Task: estimate the ML-GGA-PBEsol result for orthorhombic BePd2 (Fddd).
Answer: electrical resistivity at 300 K 5 μΩ·cm